Subject: Dy₂KBr₇ ML-estimated electron affinity
Hi, the value is 2.18 eV.